Estimated by a model fitted to DFT

1. chalcopyrite ZnSnSb2(100)/tetragonal Cu2CdSiTe4(001) interface: ML-estimated r2SCAN+rVV10 work per unit area to separate the interface into two free surfaces 0.52 J/m2
2. orthorhombic NbB(010)/olivine-type Ca2GeO4(100) interface: ML-estimated r2SCAN+rVV10 (remark: this method failed a lab check: work of separation) work per unit area to separate the interface into two free surfaces 1.32 J/m2
3. hexagonal Pt2B(0001)/tetragonal CuAl2(101) interface: ML-estimated r2SCAN+rVV10 work per unit area to separate the interface into two free surfaces 3.85 J/m2
4. Cmc21 MoP2(111) on Fm-3m Au(100): ML-estimated r2SCAN+rVV10 work per unit area to separate the interface into two free surfaces 2.22 J/m2
5. Pm-3m ZrRu(110) on Fd-3m ZnAl2O4(110): ML-estimated r2SCAN+rVV10 (remark: this method failed a lab check: work of separation) work per unit area to separate the interface into two free surfaces 2.34 J/m2
6. rock-salt GdSb(100)/cubic V3Ge(100) interface: ML-estimated r2SCAN+rVV10 work per unit area to separate the interface into two free surfaces 2.38 J/m2
7. Pmmn Cu3Al(100) on Pna21 CdP2(100): ML-estimated r2SCAN+rVV10 (remark: this method failed a lab check: work of separation) work per unit area to separate the interface into two free surfaces 1.25 J/m2
8. tetragonal Ca3BN3(110)/α-CdP2(100) interface: ML-estimated r2SCAN+rVV10 work per unit area to separate the interface into two free surfaces 0.77 J/m2
9. hexagonal Nb3S4(10-10)/tetragonal NbP(001) interface: ML-estimated r2SCAN+rVV10 work per unit area to separate the interface into two free surfaces 2.92 J/m2
10. hexagonal HfB2(11-20)/cubic LuPd(100) interface: ML-estimated r2SCAN+rVV10 work per unit area to separate the interface into two free surfaces 4.06 J/m2
11. cubic Fe(100)/orthorhombic PtGe(011) interface: ML-estimated r2SCAN+rVV10 work per unit area to separate the interface into two free surfaces 2.75 J/m2
12. cubic MgPd(110)/perovskite NdScO3(100) interface: ML-estimated r2SCAN+rVV10 (remark: this method failed a lab check: work of separation) work per unit area to separate the interface into two free surfaces 1.55 J/m2
13. tetragonal Ba2TiSi2O8(100)/SiO2(101) (P41212) interface: ML-estimated r2SCAN+rVV10 work per unit area to separate the interface into two free surfaces 2.66 J/m2
14. cubic CdTe(100)/cubic KBr(100) interface: ML-estimated r2SCAN+rVV10 work per unit area to separate the interface into two free surfaces 0.31 J/m2
15. CsCl-type NdZn(110)/trigonal SiTe2(0001) interface: ML-estimated r2SCAN+rVV10 work per unit area to separate the interface into two free surfaces 1.96 J/m2
16. film of Zn(0001) on Ti-terminated 211 MAX-type Ti2SC(0001): ML-estimated r2SCAN+rVV10 (remark: this method has passed no lab check, and failed one on pairs that react) reversible work per unit area to separate the interface into two free surfaces 3.33 J/m2
17. cubic CoSi2(110)/tetragonal Cr5B3(101) interface: ML-estimated r2SCAN+rVV10 work per unit area to separate the interface into two free surfaces 4.47 J/m2
18. A15 Nb3Te(111)/trigonal HfS2(0001) interface: ML-estimated r2SCAN+rVV10 (remark: this method failed a lab check: work of separation) work per unit area to separate the interface into two free surfaces 1.72 J/m2
19. bcc Na(110)/tetragonal Ag2BaGeS4(001) interface: ML-estimated r2SCAN+rVV10 (remark: this method failed a lab check: work of separation) work per unit area to separate the interface into two free surfaces 0.71 J/m2
20. tetragonal MoO2(001)/hexagonal Nb3Se4(11-20) interface: ML-estimated r2SCAN+rVV10 work per unit area to separate the interface into two free surfaces 1.08 J/m2
21. P63/mmc Ta3AlC2(0001) on P63/mcm Zr5Al3C(0001): ML-estimated r2SCAN+rVV10 work per unit area to separate the interface into two free surfaces 4.4 J/m2
22. tetragonal Nb5Te4(110)/fcc Pt(100) interface: ML-estimated r2SCAN+rVV10 work per unit area to separate the interface into two free surfaces 2.55 J/m2
23. cubic AuZn(111)/orthorhombic SnS(100) interface: ML-estimated r2SCAN+rVV10 (remark: this method failed a lab check: work of separation) work per unit area to separate the interface into two free surfaces 0.84 J/m2
24. film of Cr(110) on Ti-terminated Mn5Si3-type Ti5Si3(10−11): ML-estimated r2SCAN+rVV10 (remark: this method has passed no lab check, and failed one on pairs that react) reversible work per unit area to separate the interface into two free surfaces 3.65 J/m2
25. Im-3m Fe(110) on Pbam Bi2Al4O9(010): ML-estimated r2SCAN+rVV10 (remark: this method failed a lab check: work of separation) work per unit area to separate the interface into two free surfaces 0.54 J/m2
26. trigonal Cs2PtC2(11-20)/monoclinic Te2O5(001) interface: ML-estimated r2SCAN+rVV10 work per unit area to separate the interface into two free surfaces 1.18 J/m2
27. tetragonal NbP(001)/hexagonal MoSe2(0001) interface: ML-estimated r2SCAN+rVV10 (remark: this method failed a lab check: work of separation) work per unit area to separate the interface into two free surfaces 1.63 J/m2
28. orthorhombic Si2N2O(010)/orthorhombic SrCaGe(100) interface: ML-estimated r2SCAN+rVV10 work per unit area to separate the interface into two free surfaces 2.41 J/m2
29. hexagonal Nd(0001)/antifluorite Li2O(111) interface: ML-estimated r2SCAN+rVV10 (remark: this method failed a lab check: work of separation) work per unit area to separate the interface into two free surfaces 0.54 J/m2
30. cubic V3Si(111)/cubic BAs(111)B interface: ML-estimated r2SCAN+rVV10 (remark: this method failed a lab check: work of separation) work per unit area to separate the interface into two free surfaces 3.46 J/m2
31. hexagonal Zr(10-10)/L21 Co2FeAl(111) interface: ML-estimated r2SCAN+rVV10 work per unit area to separate the interface into two free surfaces 4.59 J/m2
32. tetragonal Mo5Si3(110)/hexagonal Zr5Al3C(10-10) interface: ML-estimated r2SCAN+rVV10 work per unit area to separate the interface into two free surfaces 3.68 J/m2